Machine-learning estimates for possibly hypothetical materials (not calculations).

* Zr3PS3 (I4132): ML-DFT-r2SCAN formation energy per atom -1.75 eV atom⁻¹
* TiCe2O6 (Cmmm): ML-DFT-r2SCAN formation energy per atom -3.55 eV atom⁻¹